# Learned estimates of DFT results for possibly hypothetical materials (not first-principles results)

We ran ML-r²SCAN shifted to the HSE06 gap+SOC on W3Ti3U2Rb8O25 [Cm] and found that its onset of direct absorption at 1 per μm is 3.87 eV. When MnCr2Ti3Se6O24 [P21/m] is calculated with ML-r²SCAN+U shifted to the HSE06 gap, the onset of direct absorption at 1 per μm is 3.06 eV. We ran ML-r²SCAN shifted to the HSE06 gap+SOC on C8H20S4N2Pb [P21/c] and found that its onset of direct absorption at 1 per μm is 2.88 eV. We ran ML-r²SCAN shifted to the HSE06 gap+SOC on UCeK2O6 [Fm-3m] and found that its onset of direct absorption at 1 per μm is 3.77 eV. When Al3LaO6 [C2/m] is calculated with ML-r²SCAN shifted to the HSE06 gap, the onset of direct absorption at 1 per μm is 6.46 eV. We ran ML-r²SCAN+rVV10 shifted to the HSE06 gap on CaHgO2 [C2/m] and found that its onset of direct absorption at 1 per μm is 4.06 eV. We ran ML-r²SCAN shifted to the HSE06 gap+SOC on K2Ba3F8 [P-3m1] and found that its onset of direct absorption at 1 per μm is 8.12 eV. We ran ML-r²SCAN shifted to the HSE06 gap on dirubidium tungstate [Pnma] and found that its onset of direct absorption at 1 per μm is 6.80 eV. We ran ML-r²SCAN+rVV10 shifted to the HSE06 gap on Al2Te5 [Cmc21] and found that its onset of direct absorption at 1 per μm is 1.71 eV. When CdV2F12 [P-1] is calculated with ML-r²SCAN+U+rVV10 shifted to the HSE06 gap, the onset of direct absorption at 1 per μm is 4.87 eV. When NiV2O10Te2 [P-3m1] is calculated with ML-r²SCAN+U shifted to the HSE06 gap, the onset of direct absorption at 1 per μm is 3.54 eV. When O7H16B9N [Cc] is calculated with ML-r²SCAN+rVV10 shifted to the HSE06 gap, the onset of direct absorption at 1 per μm is 6.66 eV. When La3Tl4SbO8 [R-3m] is calculated with ML-r²SCAN+rVV10 shifted to the HSE06 gap, the onset of direct absorption at 1 per μm is 2.01 eV. We ran ML-r²SCAN shifted to the HSE06 gap on PtBr2O6 [P2] and found that its onset of direct absorption at 1 per μm is 3.20 eV. We ran ML-r²SCAN+rVV10 shifted to the HSE06 gap on LuRbGeSe3 [P21/m] and found that its onset of direct absorption at 1 per μm is 1.70 eV. When RhF2O8 [P21/c] is calculated with ML-r²SCAN shifted to the HSE06 gap, the onset of direct absorption at 1 per μm is 1.60 eV.